Values estimated by a neural network (not calculations).

According to ML-r2SCAN, the (001) surface plane of triclinic CaAl5Ga2Ru2Rh2 [P-1] has a γ_surf of 1.16 J/m².
According to ML-r²SCAN+rVV10, the dilute point defect B_Al in hexagonal Al [P63/mmc] has a heat of solution ΔH_sol from the pure element of 1.04 eV.
According to ML-r²SCAN with HSE06's shift, SiBOxNy glass (Si:B = 88:12, O:N = 69:31) (remark: a learned potential made the glass; this method failed a lab check) has a predicted Tauc gap of 5.44 eV.
At the ML-HSE06+SOC level, the In0.375Ga0.625As0.4375Sb0.5625–In0.25Al0.1875Ga0.5625Sb heterointerface, (001) orientation, at the in-plane lattice constant of GaSb (remark: this method failed a lab check) shows a valence band offset ΔEv (positive if lower in the second layer) of -0.18 eV.